Task: estimate the ML-r2SCAN shifted to the HSE06 gap result for Tl₂NiF₆ (F4̄3m, No. 216).
Answer: Abbe's number 10.4

Task: estimate the ML-r2SCAN+rVV10 result for C₁₁H₁₂FIN₄O₃ (P1, No. 1).
Answer: band gap pressure coefficient -99 meV/GPa

Q: What does ML-r²SCAN give for MgCo2RuB (P4/mmm)?
A: The reflectivity (450 nm) is 49.3 %.

Task: estimate the ML-r²SCAN result for TbNbC₂ (Pnma, No. 62) (remark: probably metallic, and in good metals electrons carry most of the heat).
Answer: minimum lattice thermal conductivity 1.30 W m-1 K-1

Task: estimate the ML-r²SCAN result for MnZn6Ge (P4/mmm).
Answer: spin polarization of the current 31 %

Q: What does ML-GGA-PBEsol give for KFeMoO₅ (Cc, No. 9)?
A: The net magnetization is 0.000 T.

Q: What does ML-r2SCAN shifted to the HSE06 gap give for AlSiP3 (Pnma)?
A: The optical anisotropy Δn in the long-wavelength limit is 0.071.

Q: What does ML-r2SCAN+rVV10 with HSE06 band edges give for C2/c Nb2O5(001) on Cc Cu2SiS3(010)?
A: The conduction band step from Cu₂SiS₃ to Nb₂O₅ is -1.49 eV.

Task: estimate the ML-r2SCAN+rVV10 result for Ca5AlBa6 (C2/m).
Answer: estimated electronic band gap Eg with SOC included 0.01 eV

Q: What does ML-r²SCAN give for Pd₂V₄C₃ (P3̄m1, No. 164)?
A: The net spin moment is 0.000 μB per atom.

Task: estimate the ML-r²SCAN result for LiAlSnS₄ (Fdd2, No. 43) (T = 300 K).
Answer: lattice thermal conductivity including grain-boundary scattering (100 nm grains) 1.37 W m-1 K-1

Q: What does ML-r2SCAN+rVV10 give for CaAl₃Tl₄Br₁₁Cl₄ (P1̄, No. 2)?
A: The energy of the next conduction band above the lowest one is 0.14 eV.